Estimates for ideal, clean interfaces

Fm-3m Ca(111) on P212121 BaSiO3(001) / ML-r2SCAN+rVV10 (remark: this method failed a lab check: work of separation) / interface separation energy: 0.7 J m-2
P-3m1 NiTe2(0001) on P63/mmc YSF(0001) / ML-r2SCAN+rVV10 (remark: this method failed a lab check: work of separation) / interface separation energy: 0.29 J m-2
P4/nmm TmOI(001) on Fm-3m NaCl(100) / ML-r2SCAN+rVV10 / interface separation energy: 0.25 J m-2
hexagonal zinc (0001) on top of orthorhombic lead(II) oxide (100) / ML-r2SCAN+rVV10 (remark: this method failed a lab check: work of separation) / interface separation energy: 0.41 J m-2
rhombohedral MgPSe$_3$ (0001) on top of cubic rubidium selenide (111) / ML-r2SCAN+rVV10 / interface separation energy: 0.21 J m-2
Fm-3m Cu(100) on Pm-3m YZn(110) / ML-r2SCAN+rVV10 / interface separation energy: 2.93 J m-2
tungsten (111) [Im$\bar{3}$m] on top of trigonal AgScSe$_2$ (10$\bar{1}$0) / ML-r2SCAN+rVV10 (remark: this method failed a lab check: work of separation) / interface separation energy: 2.35 J m-2
cubic YbIn (110) on top of orthorhombic indium vanadate (011) / ML-r2SCAN+rVV10 (remark: this method failed a lab check: work of separation) / interface separation energy: 2.16 J m-2
Pnma TiSi(001) on P63/mcm Ti5Si3(0001) / ML-r2SCAN+rVV10 / interface separation energy: 3.55 J m-2
P63/mmc Co(10-10) on Fddd TiSi2(111) / ML-r2SCAN+rVV10 / interface separation energy: 3.36 J m-2
cubic strontium fluoride (110) on top of cubic MgRh$_2$O$_4$ (110) / ML-r2SCAN+rVV10 / interface separation energy: 1.22 J m-2
cubic HfMo$_2$ (100) on top of hexagonal PtSb (10$\bar{1}$0) / ML-r2SCAN+rVV10 / interface separation energy: 3.42 J m-2